Values estimated by a neural network (not simulated directly)

Calculations on glassy Se-As-Sb-Ge (28 at.% As, 10 at.% Sb and 7 at.% Ge, balance Se) with ML-r2SCAN+D3 (remark: a learned potential made the glass) yield a formation energy of -0.09 eV/atom.